| crystal | method | remark | E-modulus [GPa] |
|---|---|---|---|
| amorphous Ti74Fe16Ta10 oxide | ML-r²SCAN+rVV10 | a learned potential made the glass | 116 |
| amorphous 29.1P2O5-29.1Y2O3-29.1BaO-12.8B2O3 (mol%) | ML-r²SCAN+rVV10 | a learned potential made the glass | 61 |